# A fitted model's guesses for possibly hypothetical materials (not first-principles results)

ML-r2SCAN gives Mg2NiPd [#123] an interband ε2 at 2 eV of 12.
ML-r2SCAN predicts that Ga3Ni8SnPd4 [I-4m2] has an interband ε2 at 2 eV of 18.
ML-r2SCAN predicts that Au12Mo3Sc5Y10 [#123] has an interband ε2 at 2 eV of 15.
ML-r2SCAN gives CoNi2AlSi5 [C2/c] an interband ε2 at 2 eV of 10.
ML-r2SCAN predicts that F7Fe12Nd2 [#174] has an interband ε2 at 2 eV of 15.
ML-r2SCAN predicts that RuZn4 [I4/m] has an interband ε2 at 2 eV of 23.
ML-r2SCAN+rVV10 predicts that Bi2Nb [#164] has an interband ε2 at 2 eV of 22.
ML-r2SCAN predicts that Al9PtSr [#194] has an interband ε2 at 2 eV of 35.
ML-r2SCAN predicts that Pd2SiSr [#35] has an interband ε2 at 2 eV of 13.
ML-r2SCAN gives BiGa3Rh8 [#160] an interband ε2 at 2 eV of 29.
ML-r2SCAN gives Ca2Hf4P4Pt7Sc [#139] an interband ε2 at 2 eV of 14.
ML-r2SCAN predicts that CS2Sc3 [#71] has an interband ε2 at 2 eV of 3.1.
ML-r2SCAN gives CaRhSn6 [#123] an interband ε2 at 2 eV of 29.
ML-r2SCAN gives ThRh4W3 [R-3m] an interband ε2 at 2 eV of 32.
ML-r2SCAN gives NbPd4Ti5 [#187] an interband ε2 at 2 eV of 19.
ML-r2SCAN gives Ag2MgSr2 [#12] an interband ε2 at 2 eV of 8.
ML-r2SCAN gives La2Hf12Zn4Ag13Mo3 [Pc] an interband ε2 at 2 eV of 21.
ML-r2SCAN gives Ag3LaNi8Ti3Zr [#156] an interband ε2 at 2 eV of 23.
ML-r2SCAN predicts that Cd2P2Rh5Sb [#127] has an interband ε2 at 2 eV of 18.
ML-r2SCAN predicts that La2Pt3Zn4Sn [P-4m2] has an interband ε2 at 2 eV of 15.
ML-r2SCAN+rVV10 predicts that Mn5S2Se5 [#12] has an interband ε2 at 2 eV of 9.
ML-r2SCAN predicts that Al3InMg [#40] has an interband ε2 at 2 eV of 24.
ML-r2SCAN predicts that AuHf2Ru [#123] has an interband ε2 at 2 eV of 14.
ML-r2SCAN predicts that Cr6Cs2GaGe5Y3 [#12] has an interband ε2 at 2 eV of 14.
ML-r2SCAN gives InRhZnZr [#216] an interband ε2 at 2 eV of 18.
ML-r2SCAN gives Sr2CaGa2Ni4As6 [Immm] an interband ε2 at 2 eV of 12.
ML-r2SCAN+rVV10 predicts that CNb2P2 [#166] has an interband ε2 at 2 eV of 18.
ML-r2SCAN predicts that AgLaPdTe2 [#119] has an interband ε2 at 2 eV of 12.
ML-r2SCAN predicts that AgCoInNi9 [#166] has an interband ε2 at 2 eV of 19.
ML-r2SCAN predicts that YCuGa [C2/m] has an interband ε2 at 2 eV of 13.
ML-r2SCAN gives AgAu2CaZn2 [#164] an interband ε2 at 2 eV of 13.
ML-r2SCAN gives Ga2RhZn6 [#65] an interband ε2 at 2 eV of 22.